Surrogate-model predictions

crystal  space group  system  functional  result
monoclinic HfO2  P21/c  Si on Hf's site next to interstitial Na  surrogate HSE06  binding energy (positive if they attract) (between neutral defects) 1.87 eV
3C-SiC  -  Ga_C–O_i complex  surrogate HSE06  binding energy (positive if they attract) (Ga_C(+1) + O_i(+1) → Ga_C–O_i(+2)) 1.18 eV